Estimates for ideal, clean interfaces

Crystal	Method	Remark	W_sep [J m⁻²]
cubic Mo3Ge(100)/cubic LaCd(100) interface	ML-estimated r2SCAN+rVV10	-	2.97
tetragonal Pt3Ge(211)/orthorhombic Cu2GeTe3(121) interface	ML-estimated r2SCAN+rVV10	-	1.7
rhombohedral Ba3W2O9(11-20)/tetragonal GeO2(100) interface	ML-estimated r2SCAN+rVV10	-	0.56
cubic Ir(111)/tetragonal AgAlSe2(101) interface	ML-estimated r2SCAN+rVV10	this method failed a lab check: work of separation	1.88
tetragonal TeO2(100)/monoclinic ScTaO4(010) interface	ML-estimated r2SCAN+rVV10	-	0.68
trigonal SiO2(01-11)/cubic Na2Se(110) interface	ML-estimated r2SCAN+rVV10	-	1.69
tetragonal VNi3(001)/hexagonal Pt2Ge(10-10) interface	ML-estimated r2SCAN+rVV10	-	4.66
cubic AuZn(110)/cubic Ti2C(110) interface	ML-estimated r2SCAN+rVV10	-	3.79
Fm-3m NiSi2(110) on Pnma SrRuO3(100)	ML-estimated r2SCAN+rVV10	-	2.84
Fm-3m Ag(110) on P41212 SiO2(100)	ML-estimated r2SCAN+rVV10	this method failed a lab check: work of separation	1.61
tetragonal PdHg(101)/trirutile MgTa2O6(100) interface	ML-estimated r2SCAN+rVV10	this method failed a lab check: work of separation	0.62
P-6m2 ZrTe(11-20) on Pm-3m NdZn(100)	ML-estimated r2SCAN+rVV10	-	1.93
cubic TiCoSb(110)/PbFCl-type CaHBr(001) interface	ML-estimated r2SCAN+rVV10	-	0.24
orthorhombic PtSi(100)/hcp Lu(10-11) interface	ML-estimated r2SCAN+rVV10	-	4.05
CrB-type NiB(110)/tetragonal LaCuOS(102) interface	ML-estimated r2SCAN+rVV10	this method failed a lab check: work of separation	1.4
cubic LaTe(100)/chalcopyrite-type CuPN2(101) interface	ML-estimated r2SCAN+rVV10	this method failed a lab check: work of separation	3.02
hexagonal Zr(10-10)/delafossite PtCoO2(01-12) interface	ML-estimated r2SCAN+rVV10	-	4.36
Fm-3m SrS(100) on R-3 CaSnF6(11-20)	ML-estimated r2SCAN+rVV10	-	0.69
hexagonal Tm(0001)/B2 HoRh(111) interface	ML-estimated r2SCAN+rVV10	-	3.25
orthorhombic TlF3(101)/cubic CeO2(111) interface	ML-estimated r2SCAN+rVV10	-	1.54
hexagonal SrPd5(0001)/cubic HfPdSn(100) interface	ML-estimated r2SCAN+rVV10	this method failed a lab check: work of separation	3.72
cubic LaZn(100)/body-centered tetragonal In(101) interface	ML-estimated r2SCAN+rVV10	-	2
Cmcm Pd3S(110) on Im-3m Ta(110)	ML-estimated r2SCAN+rVV10	-	4.64
rhombohedral Bi2Te2Se(0001)/orthorhombic NaAlF4(010) interface	ML-estimated r2SCAN+rVV10	-	0.2